Predictions of a model fitted to DFT for real and hypothetical materials (not calculations):

- tetragonal BaPdP2 in I4/mmm, (001)-oriented surface: ML-DFT-r2SCAN work function 3.63 eV
- orthorhombic Ca6Ga in Cmcm, (113)-oriented surface: ML-DFT-r2SCAN work function 2.89 eV
- orthorhombic La6Pd5Pt in Immm, (001)-oriented surface: ML-DFT-r2SCAN work function 2.66 eV
- tetragonal VTc4Si3 in I4/mcm, (100)-oriented surface: ML-DFT-r2SCAN work function 4.51 eV
- trigonal RhNiBi2 in P-3m1, (0001)-oriented surface: ML-r2SCAN+rVV10 work function 4.23 eV
- trüstedtite (Ni3Se4), (111)-oriented surface: ML-r2SCAN+rVV10 work function 5.21 eV
- monoclinic CaYZr2N4 in P2/m, (111)-oriented surface: ML-DFT-r2SCAN work function 1.79 eV
- orthorhombic HoMnSi in Pnma, (001)-oriented surface: ML-DFT-r2SCAN work function 3.09 eV
- Na2Hf3S6 in R3m, (01-18) surface: ML-DFT-r2SCAN work function 3.51 eV
- monoclinic TcAs4 in C2/c, (001)-oriented surface: ML-DFT-r2SCAN work function 5.01 eV
- LaNiAs2 in Cmcm, (010) surface: ML-DFT-r2SCAN work function 4.79 eV
- trigonal Y3VCo3WC6 in P31m, (0001)-oriented surface: ML-DFT-r2SCAN work function 3.22 eV